Surrogate-model predictions

zinc-blende GaP (F-43m), complex of Zr occupying one Ga site and the Zn_Ga substitutional defect at nearest-neighbour separation; ML-estimated HSE06; energy released by the reaction Zn_Ga(-1) + Zr_Ga(0) → Zn_Ga–Zr_Ga(-1) 0.11 eV
sphalerite-type CdTe, Mg on Cd's site next to interstitial H; ML-predicted HSE06 (remark: shallow levels aren't counted); +1/-1 thermodynamic level (from VBM) 1.36 eV
4H-SiC, Na_Si substitutional defect immediately neighbouring B on the C sublattice; ML-HSE06; complex binding energy, B_C(0) + Na_Si(0) → B_C–Na_Si(0) 1.94 eV
diamond cubic Si (Fd-3m), nitrogen on the silicon site paired with a cobalt interstitial; estimated HSE06; complex binding energy for total charge 0 1.57 eV
bixbyite Y2O3, Sr at an Y site next to a Na_i interstitial; ML-estimated HSE06; charge-neutral pair binding energy 5.23 eV
CuAu-I ordered InGaAs2 (P-4m2), first-neighbour pair formed by the F_i defect and a vacancy on the In sublattice, an ordered alloy; ML-predicted HSE06; charge-conserving binding energy for v_In(-1) + F_i(+1) → v_In–F_i(0) 1.45 eV
rutile GeO2 (P42/mnm), interstitial Cr and the Nb_Ge substitutional defect side by side; estimated HSE06; binding energy (positive if they attract) (Nb_Ge(+1) + Cr_i(0) → Nb_Ge–Cr_i(+1)) 0.59 eV
α-Al2O3, Sb interstitial in the +1 charge state; surrogate HSE06; kinetic barrier to long-range diffusion 1.96 eV
ZnTe, diffusing Al interstitials, q = +3, zinc-blende; estimated HSE06; long-range migration barrier 1.1 eV
h-BN (P63/mmc), substitutional As on the N site and O occupying one N site on neighbouring sites; surrogate HSE06; neutral-state association energy 0.98 eV
wurtzite GaN (P63mc), nearest-neighbour configuration of substitutional S on the N site and Cl on the N sublattice; estimated HSE06 (remark: shallow levels aren't counted); (+3/+1) level measured from the valence band maximum 2.62 eV
HfO2 (Pca21), single W atom replacing Hf and one W atom in place of a host Hf atom on neighbouring sites; ML-estimated HSE06; reaction energy gain for W_Hf(+1) + W_Hf(+1) → W_Hf–W_Hf(+2) 0.26 eV
low quartz (SiO2), nearest-neighbour pair of Nb on the Si sublattice and Be occupying one Si site; surrogate HSE06 (remark: shallow levels aren't counted); ε(-1/-2) above the valence band maximum 6.81 eV
monoclinic Ga2O3, Sc in place of one Ga atom beside substitutional Na on the Ga sublattice; ML-estimated HSE06 (remark: shallow levels aren't counted); position of the +1/0 level above the VBM 0.6 eV
cubic In2O3, As_O substitution paired with a N atom occupying an O site; ML-estimated HSE06; binding energy when E_F lies at mid-gap 2.39 eV
germanium, migration of the vanadium interstitial, neutral charge state; ML-estimated r2SCAN; migration barrier 0.98 eV
zinc-blende InP, B in place of one In atom next to a K_i interstitial; ML-HSE06; binding energy (attraction positive) for B_In(0) + K_i(+1) → B_In–K_i(+1) 0.07 eV
LiTaO3 (R3c), interstitial Te diffusion, rhombohedral, charge +2; ML-HSE06; energy barrier for diffusion (excluding formation) 1.63 eV
antiferrodistortive SrTiO3, nearest-neighbour configuration of substitutional Hf on the Ti site and one Te atom in place of a host O atom; estimated HSE06 (remark: shallow levels aren't counted); location of ε(+2/0) above the valence band edge 1.51 eV
InGaZnO4 (P2/m), Hf on Zn's site next to a vacancy of Ga, an ordered alloy; estimated HSE06 (remark: shallow levels aren't counted); ε(0/-1) − E_V 1.16 eV
Cu2O (Pn-3m), diffusing W interstitials in charge state +6, cuprite; surrogate HSE06; migration barrier 1.49 eV
2H-MoS2 (P63/mmc), Mg replacing a Mo atom next to a Nb_Mo substitution; ML-HSE06; binding energy (positive if they attract) (Fermi level at the valence band's top) 0.33 eV
LaAlO3, interstitially diffusing Au, q = +1, rhombohedral; ML-r2SCAN; migration barrier 1.16 eV
wurtzite AlN, complex of a Mn atom occupying an Al site and interstitial C; ML-predicted HSE06 (remark: shallow levels aren't counted); transition level for -2/-3 relative to the VBM 4.98 eV